Estimates, from a fitted model

For each compound: ML-estimated forbidden gap [eV]; ML-estimated highest phonon frequency [cm⁻¹]; ML-estimated thermal conductivity κ [W/(m K)]; ML-estimated melting point [K]; ML-estimated bulk modulus K [GPa]
DyFO is 6.78 509 5.1 2429 140
Pb8Bi6OF32 is 4.66 457 0.64 927 52
Ga1.72Sn0.28O3 is 4.68 801 6.5 1803 170
BeSe0.9Te0.1 is 3.50 572 26.2 1980 90
HfSe1.96S0.04 (space group No. 164) is 1.22 250 4.75 1690 36
Ca2EuNbO6 is 3.25 757 2.57 2284 140
Mn0.6Al1.4SiO4F2 is 5.29 1069 4.29 1522 130
KZrScS4 is 1.97 396 2.07 1521 45
KInGeSe4 (space group P21) is 2.31 303 0.83 949 18
Tl2ZnGeS4 is 2.38 406 0.65 974 30
Ca0.9Ba0.1YAgTe3 is 1.46 179 0.85 1434 40
AsGdO13Os3Zn3 is 1.10 834 2.63 1536 150
Nb1.9V0.1Tl4Se11 is 1.22 326 0.53 871 23
Li2HgSe2 is 1.52 319 1.16 1039 36
CuH6C2S2O6 is 3.18 3422 1.93 526 24
CuSe3 is 1.12 243 2.15 660 39
SbTe3 is 0.48 166 6.2 734 29
Si0.95Ge0.05O2 (space group P3121) is 8.26 1185 4.90 1426 40
Zn0.45Hg0.55Te is 0.59 181 1.15 1093 44
GeSe0.08O0.92 is 2.27 632 2.58 964 44
Bi5IS7 is 1.12 288 0.68 1036 32
Ba3Y2(PS4)4 is 3.39 591 1.02 1267 33
NaYGeS4 is 3.08 426 1.67 1221 36
Rb4GdZn10As9 is 0.80 236 1.44 1312 41
Sn0.22Ge0.78Bi2Se4 is 0.47 197 0.66 913 43
Dy4Sn(SeO)4 (space group No. 12) is 1.21 536 1.64 1784 90
Ti0.95Fe0.05O2 is 3.07 819 6.3 1937 210
Sr3Al2P4 is 1.98 418 2.39 1730 56
Ca0.3Ba0.4Sr0.291Zn0.009MoO4 is 4.18 907 2.65 1630 66
RbCd2Cl5 is 4.82 278 0.78 775 18
Ba2CoMoS6 is 0.73 439 0.78 1396 54
K1.25Rb0.75PdBr4 (space group No. 123) is 1.70 253 0.90 734 12